Crystal & Symmetry & System & Functional & Remark & Result \\
\hline
Li$_{4}$SiB$_{2}$(0001) surface & P$\bar{6}$m2, no. 187 & - & ML-r²SCAN & - & γ$_{surf}$ 0.41 J m⁻² \\
amorphous SiO2/HfO2 with an oxide layer of 75% Dy and 25% Pm & - & - & ML-r²SCAN & a learned potential made the glass; this method failed a lab check; the HfO2 is largely crystalline & V$_{t}$ shift -0.430 V \\
Mg$_{3}$P$_{2}$(110)/InAs(110) heterojunction & - & - & ML-r²SCAN+rVV10 with HSE06 band edges & - & valence band discontinuity ΔE$_{v}$ (positive if higher in the film) -0.96 eV \\
TaAl$_{2}$Pb$_{2}$IO$_{12}$ & Cm, no. 8 & - & ML-r²SCAN+rVV10 & - & predicted band-gap energy 2.07 eV \\
ScNiSn(11$\bar{2}$1) surface & P$\bar{6}$2m, no. 189 & - & an ML model of the study of adsorption in HSE06 (starting from r²SCAN's structures) & - & energy of adsorption of H$_{2}$O from the Heyd–Scuseria–Ernzerhof (HSE06) functional -0.91 eV \\
amorphous Ca86B14 oxynitride with 13% N & - & - & ML-r²SCAN with HSE06's shift & a learned potential made the glass; this method failed a lab check & predicted band gap energy by the Tauc method 3.60 eV \\
KY(SeO$_{3}$)$_{2}$ & Pnma, no. 62 & - & ML-r²SCAN0 & - & predicted band-gap energy 6.75 eV \\
non-crystalline InAsSe (atomic ratio In:As:Se = 19:21:60) & - & - & ML-r²SCAN with HSE06's shift & a learned potential made the glass; this method failed a lab check & predicted band gap energy by the Tauc method 1.50 eV \\
β-gallia-type Ga$_{2}$O$_{3}$(010)/Cu$_{3}$Au(111) interface & - & - & ML-r²SCAN+rVV10 with HSE06 band edges & - & Φ$_{Bn}$ 1.43 eV \\
Sr7Ta2O12 & R32 & F on O's site, in the growth that favours it most & ML-r²SCAN with HSE06 band edges & further charges may be stable & ΔH$_{f}$ (E$_{F}$ = E$_{VBM}$ + E$_{g}$/2) -0.65 eV \\
Pt$_8$Ir$_8$Co$_2$Tm & P4mm & neutral Pt monovacancy, Pt-rich limit & ML-r²SCAN & - & formation energy E$_{f}$ 1.09 eV \\
Cs$_{3}$AcSb$_{2}$O$_{6}$ & P$\bar{3}$m1, no. 164 & - & ML-r²SCAN & - & CBM effective mass 1.18 m₀ \\
W2B on InAlAs2(110) & - & - & ML-r²SCAN with HSE06 band edges & this method failed a lab check & Φ$_{Bn}$ 0.33 eV \\
Si19Te8 & R3c & Sb on Te's site & an ML model of the study of a defect (r²SCAN, against HSE06's band edges) & further charges may be stable & defect formation enthalpy at mid-gap E$_{F}$ under the growth conditions most favourable to the defect 0.51 eV \\
Co$_{7}$TaO$_{12}$ & P1, no. 1 & - & ML-r²SCAN and r²SCAN+rVV10 & - & ε$_{inf}$ 8.6 \\
RbRhCu$_{2}$(010) surface & Cmcm, no. 63 & - & ML-r²SCAN+rVV10 & - & work function Φ 1.77 eV \\
Al0.5625Ga0.4375As/In0.3125Al0.6875As0.375Sb0.625 on In0.625Al0.375As(001) & - & - & ML-HSE06+SOC & this method failed a lab check & conduction band discontinuity ΔE$_{c}$ (positive if higher in the second layer) 0.36 eV \\
Cs₂KAsCl₆ & Fm-3m & - & ML-r²SCAN+rVV10 & - & CBM effective mass 0.80 m₀ \\
Ca2HfZrO6 & R3 & - & ML-HSE & - & ε$_{inf}$ 3.78 \\
HfMn$_{4}$Al(100) surface & F$\bar{4}$3m, no. 216 & - & ML-r²SCAN & - & work function Φ 4.03 eV \\
a-TiWP (atomic ratio Ti:W:P = 70:23:7) & - & - & ML-r²SCAN & a learned potential made the glass; the modulus is about 15% above a fully relaxed glass's & elastic modulus 118 GPa \\
La$_{2}$SiO$_{5}$ & C2/c, no. 15 & oxygen monovacancy (V$_\text{O}$) & ML-HSE & further charges may be stable & (0/-) charge transition level above the VBM 5.87 eV \\
monolayer BiOBr on a NbSe$_{2}$ electrode & - & - & ML-r²SCAN+rVV10 & - & energy per unit area to separate the interface into unrelaxed slabs 0.23 J m⁻² \\
interface between Cd$_{3}$Pb and a-HfO$_{2}$ & - & - & ML-r²SCAN & a learned potential made the glass & work per unit area to separate the interface without relaxation 0.44 J m⁻² \\
CaZn$_{2}$Si$_{2}$O$_{7}$ & Cmcm, no. 63 & silicon–zinc anti-site defect pair, charge: 0 & ML-r²SCAN & - & close anti-site pair energy 2.31 eV \\
Rb$_{2}$Y$_{2}$PaTe$_{6}$ & C2/m, no. 12 & - & ML-r²SCAN+rVV10 & - & predicted band-gap energy 0.77 eV \\
non-crystalline Si$_{27}$Y$_{6.8}$Ca$_{6}$O$_{40.4}$N$_{19.9}$ & - & - & ML-r²SCAN with HSE06's shift & a learned potential made the glass; this method failed a lab check & predicted band gap energy by the Tauc method 5.03 eV \\
amorphous Nb61Zr39 oxynitride with 14% N & - & - & ML-r²SCAN & a learned potential made the glass & ε(0) 26.4 \\
AgNbO3/YScO3 on KTaO3(001) & - & - & an ML model of a dielectric-dependent hybrid+SOC & this method failed a lab check & conduction band discontinuity ΔE$_{c}$ (positive if higher in the second layer) 3.53 eV \\
Sr$_{2}$SnOF$_{6}$ & Cc, no. 9 & - & ML-r²SCAN & - & ε(0) 8.8 \\
amorphous SiO$_{2}$–HfO$_{2}$ dielectric stack incorporating a layer of P–Ce–O with cation fractions of 75% P and 25% Ce & - & - & ML-r²SCAN & a learned potential made the glass; this method failed a lab check; the HfO2 is largely crystalline & V$_{t}$ shift -0.635 V \\
TiTa$_{3}$(110) surface & C2/m, no. 12 & - & ML-r²SCAN & - & work function Φ 3.89 eV \\